Learned estimates of DFT results for possibly hypothetical materials:

ML-r2SCAN run on LiMg2Nb3B12 [P6/mmm] finished: estimated band gap = 0.0 eV
ML-r2SCAN run on tetragonal HfSn2Sc [P4mm] finished: estimated band gap = 0.0 eV